Estimated by a model fitted to DFT

{"compound": "diamond cubic Si", "space_group": "Fd-3m", "system": "Al_Si-Au_Si complex", "method": "estimated HSE06", "binding energy (positive if they attract) (Al_Si(-1) + Au_Si(0) → Al_Si–Au_Si(-1)) [eV]": 0.71}